Rough figures, taken from calculations and perturbed at random.

For the φBp of Ti5Sn3 on AlN(000-1) (remark: this method failed its lab check), approximate r2SCAN with HSE06 band edges yields 3.0 eV.
Note on P63/mmc CuS(0001) on R-3m RbNdO2(0001) (remark: this method failed a lab check: a barrier's change between two metals on one substrate; 4f levels left out): φBp with approximate r2SCAN+rVV10 with HSE06 band edges is -0.3 eV.
The approximate r2SCAN+rVV10 with HSE06 band edges value of the φBp for FeB-type ZrGe (010)/cubic GeTe (110) (remark: this method failed a lab check: a barrier's change between two metals on one substrate) is about 0.18 eV.
Using approximate r2SCAN+rVV10 with HSE06 band edges, we find that the φBp for hexagonal Ti₅Si₃ (0001)/cubic CeO₂ (111) (remark: this method failed a lab check: a barrier's change between two metals on one substrate) is 2.4 eV.
The φBp obtained with approximate r2SCAN+rVV10 with HSE06 band edges for tetragonal NbP (103)/rhombohedral YOF (0001) (remark: this method failed a lab check: a barrier's change between two metals on one substrate) is about 3.38 eV.
Result for the La–4H-SiC (0001̄) interface (remark: this method failed its lab check), approximate r2SCAN with HSE06 band edges level, φBp: about 1.1 eV.
The approximate r2SCAN with HSE06 band edges data give the φBp for the TiCr₂–c-BN (001) interface (remark: this method failed its lab check) as about 2.99 eV.
